Task: estimate the ML-DFT (r2SCAN) result for Cu1 Fr5 O2 Te1 [No. 2].
Answer: phonon free energy at 50 K 19 meV/atom